Task: estimate the ML-r2SCAN+rVV10 result for Cmcm SrSn(010) on P-6m2 WN(0001) (remark: this method failed a lab check).
Answer: work of separation (WoS) 2.46 J/m^2

Task: estimate the ML-r²SCAN result for a (111̄)-oriented surface of BaZn₁₅Co₈Te₈Se₁₆ (P1).
Answer: E_surf 0.40 J/m^2

Q: What does ML-r²SCAN give for Cs2Ba(H2P2O7)2·2H2O (P-1)?
A: The predicted band gap is 6.11 eV.

Q: What does ML-r²SCAN give for a (101̄1)-oriented surface of LaSF (lanthanum sulfofluoride) (P6₃/mmc) (from the bulk band edges)?
A: The IP is 6.10 eV.

Q: What does ML-r2SCAN+rVV10 give for K2AcScTe4 (P2/m)?
A: The effective mass of electrons is 0.76 m_0.

Q: What does ML-r²SCAN give for a (001)-oriented surface of Rh₅CuIn₆ (P2/m)?
A: The H adsorption energy (r2SCAN) is -0.38 eV.

Q: What does ML-r2SCAN+U give for MnSb₂SiO₆ (C2/c) (evaluated at temperature T = 300 K)?
A: The lattice thermal conductivity without isotope scattering is 1.78 W/(m K).

Task: estimate the ML-r2SCAN+U result for Ca₂LaNdRu₂Cl₁₂ (P3̄1c) (evaluated at temperature T = 300 K).
Answer: lattice thermal conductivity without isotope scattering 0.69 W/(m K)

Task: estimate the ML-r2SCAN+rVV10 with HSE06 band edges result for a Hg vacancy defect (VHg) in ZnCd₃HgTe₅ (P2₁/m) (optimal growth conditions for forming the defect) (remark: further charges may be stable).
Answer: formation energy (EF = Eg/2) 0.82 eV

Task: estimate the ML-r²SCAN result for a (011̄2)-oriented surface of NdTe (neodymium monotelluride) (R3̄m).
Answer: work function 3.19 eV

Task: estimate the ML-HSE06 result for the (021) surface of BaSrMn4As2P2 (C222) (from the bulk band edges).
Answer: IP 4.52 eV

Q: What does ML-r²SCAN give for a crystalline Zr₃W gate electrode on amorphous HfO₂ (remark: a learned potential made the glass; this method failed a lab check)?
A: The effective work function is 3.56 eV.

Q: What does ML-r2SCAN+rVV10 with HSE06 band edges give for P63/mmc BN(0001) on I-4 Cu2ZnSnS4(100)?
A: The valence band step from Cu₂ZnSnS₄ to BN is -0.21 eV.

Q: What does ML-r²SCAN give for ZnPt₇P₂ (I4/mmm)?
A: The Drude plasma energy ħΩ_p is 4.42 eV.

Task: estimate the ML-r2SCAN+rVV10 result for Na2InGaGeTe6 (C2/c).
Answer: static relative permittivity 13.3

Task: estimate the ML-r²SCAN result for Hf/B site exchange in Hf₄BN₃ (Cmcm) (charge: 0).
Answer: formation energy of a close antisite pair 8.18 eV

Task: estimate the ML-r²SCAN result for CsNb₁₅Si₈B₆C₈ (Cmmm).
Answer: predicted band gap 0.00 eV

Task: estimate the ML-r2SCAN with HSE06 band edges result for P-site As (AsP) in P₆S₅O₁₀ (C2) (remark: further charges may be stable).
Answer: trap level Et − Ev (1-/0) 3.41 eV

Task: estimate the ML-r2SCAN with HSE06 band edges result for Zn-site Al (AlZn) in ZnSiAsP (Cc) (remark: further charges may be stable).
Answer: trap level Et − Ev (0/1+) 1.78 eV

Q: What does ML-HSE06 give for a (021)-oriented surface of SbCl₃F₆ (Cmce) (from the bulk band edges)?
A: The IP is 9.36 eV.

Q: What does ML-r2SCAN+rVV10 give for P-31m Ta2N(11-2-1) on Pnma BiCuS2(001) (remark: this method failed a lab check)?
A: The work of separation (WoS) is 2.69 J/m^2.

Task: estimate the ML-r2SCAN+rVV10 with HSE06 band edges result for Pt(111) deposited on Bi₂O₃(1̄01).
Answer: n-type Schottky barrier 2.04 eV

Task: estimate the ML-r²SCAN result for NdTcPo (Cmcm).
Answer: G 22.5 GPa

Q: What does ML-r²SCAN give for NdAl(BO3)2 (R-3)?
A: The G is 72 GPa.